Estimates for ideal, clean interfaces

crystal; functional; remark; work of separation [J/m²]
K(110) deposited on matlockite-structured LaOCl(001); surrogate r²SCAN+rVV10; this method failed a lab check: a work of adhesion's change between two substrates; 0.35